Estimates, from a fitted model

For each compound: ML-estimated fusion temperature [kelvin]; ML-estimated formation enthalpy [eV per atom]; ML-estimated elastic modulus [GPa]; ML-estimated Debye temperature Θ_D [K]
MgAu2 | 1314 -0.43 75 188
Cu3Sn2 | 860 -0.04 106 277
platinic bromide | 510 -0.36 22.4 126
Ag2FeSnSe4 | 978 -0.31 40.2 179
ZrRuGe | 2150 -0.86 256 402
Li2Zn3I8 | 632 -0.95 20.0 133
Ba5Ge2O12S | 1751 -2.71 76 316
ZnAs2SiS4 (space group I-42m) | 923 -0.57 43.0 248
BiSCl0.18I0.82 | 820 -0.45 31.7 142
NaYGeS4 | 1221 -1.41 45.2 266
V7Zn | 1701 -0.06 132 405
Zn0.1395Ni0.7905S | 1306 -0.53 109 354
BaCsF3 | 1282 -3.64 42.0 220
Cr3Sb2S2 | 1272 -0.49 101 301
Ca5Si2As6 | 1603 -1.00 77 313
La4GeS8 | 1726 -2.06 78 284